Surrogate-model predictions

crystal, symmetry, system, functional, migration barrier [eV]
orthorhombic yttrium fluoride, "Pnma, No. 62", "Ta diffusing interstitially, orthorhombic, q=+2", estimated r2SCAN, 1.68
monoclinic gallium oxide, "C2/m, No. 12", "Nb diffusing interstitially, β-phase, q=+3", surrogate r2SCAN, 1.26
TiO2, I41/amd, "F migration by the interstitial mechanism, anatase, charge -1", estimated HSE06, 0.51
silicon, -, "vacancy-mediated N diffusion on the Si sublattice, q=+1", ML-estimated r2SCAN, 2.78
gallium arsenide, -, "Si diffusing interstitially, q=+1", ML-predicted r2SCAN, 0.82
tetragonal zirconia, "P42/nmc, No. 137", "vacancy-mediated Ta diffusion on the Zr sublattice, tetragonal, q=-3", ML-HSE06, 3.46
cubic scandium oxide, "Ia-3, No. 206", "Fe diffusing interstitially, bixbyite, q=+2", ML-estimated r2SCAN, 1.46
tungsten, -, vacancy-mediated Ge diffusion on the W sublattice, ML-r2SCAN, 2.18
HfSiO4, I41/amd, "Te migration by the vacancy mechanism, zircon-type, on O's site, paired with a vacancy of O, charge +2", estimated r2SCAN, 3.43
zinc telluride, -, "Ta diffusing interstitially, q=+2", ML-predicted HSE06, 1.63
cubic YAG, "Ia-3d, No. 230", "Ru diffusing interstitially, garnet, q=0", surrogate r2SCAN, 1.13
zinc selenide, -, "vacancy-mediated Cu diffusion on the Zn sublattice, q=-3", ML-estimated r2SCAN, 1.4
monoclinic hafnium oxide, "P21/c, No. 14", "Cr diffusing interstitially, monoclinic, q=+2", ML-predicted r2SCAN, 2.79
TaN, P-6m2, "Ni migration by the vacancy mechanism, WC-type, on N's site, paired with a vacancy of N", surrogate r2SCAN, 4.82
germanium, -, "Hf diffusing interstitially, q=0", ML-estimated HSE06, 1.8
tetragonal tin dioxide, "P42/mnm, No. 136", "Ti diffusing interstitially, rutile, q=+1", ML-predicted HSE06, 0.83